Machine-learning estimates, not calculations

Crystal  Space group  Case  Method  Remark  Result
wurtzite GaN  -  single Ga interstitial immediately neighbouring an extra Cl atom between lattice sites  ML-HSE06  -  complex binding energy for total charge +3 0.23 eV
beta-Ga2O3  C2/m  nearest-neighbor pair of interstitial nitrogen and yttrium in place of one gallium atom  ML-predicted HSE06  shallow levels aren't counted  position of the +1/0 level above the VBM 2.3 eV
zinc-blende ZnSe  -  Be on Zn's site next to Y on Zn's site  ML-predicted HSE06  -  binding energy of the neutral pair 0.16 eV
silicon  -  first-neighbour pair formed by a single Ni interstitial and one Co atom in an interstitial position  ML-HSE06  shallow levels aren't counted  energy of the +1/0 transition above the valence band top 1.02 eV
SiC  F-43m  vacancy-mediated Bi_C (V_C partner), q = +1, 3C  ML-r2SCAN  -  migration enthalpy 6.24 eV
polar orthorhombic HfO2  -  nearest-neighbour configuration of Ni at an interstitial site and the Ni_i defect  ML-estimated HSE06  -  binding energy with the Fermi level at the conduction band's bottom 0.35 eV
BN  F-43m  H_i defect immediately neighbouring Re substituting for B  ML-predicted HSE06  -  binding energy with the Fermi level at the valence band's top -0.95 eV
rutile SnO2  P42/mnm  nearest-neighbor pair of C replacing an O atom and a Br atom occupying an O site  surrogate HSE06  shallow levels aren't counted  E(+7/+5) − E_VBM 0.81 eV
α-Al2O3  R-3c  C_O-V_Al complex  ML-estimated HSE06  shallow levels aren't counted  ε(+1/-1) referenced to the valence band edge 3.09 eV
monoclinic ZrO2  -  V_Zr defect paired with a single Al atom replacing Zr at nearest-neighbour distance  ML-HSE06  -  binding energy when E_F lies at the host's own trapped hole's level 0.73 eV
HfZrO4  Pc  C on Hf's site next to W on Zr's site, an ordered alloy  estimated HSE06  -  equilibrium binding energy at the conduction band's bottom -0.42 eV
zinc-blende InP  -  complex of C on the In site and a C_P substitution  ML-predicted HSE06  -  pair binding energy at total charge 0 0.75 eV
wurtzite ZnO  P63mc  Y atom occupying a Zn site beside a N_O substitution  surrogate HSE06  shallow levels aren't counted  transition level for +4/+1 relative to the VBM 0 eV
rock-salt MgO  -  0 state of the C_Mg–V_Mg complex  ML-estimated HSE06  -  migration barrier 2.94 eV
β-Si3N4  -  Ca at a site normally held by Si and a single Si atom replacing N side by side  ML-predicted HSE06  -  energy gain upon Ca_Si(-1) + Si_N(+1) → Ca_Si–Si_N(0) 2.82 eV
α-SnO  -  As on the Sn site next to substitutional C on the O sublattice  ML-predicted HSE06  shallow levels aren't counted  transition level above valence band (+3/+1) 0.51 eV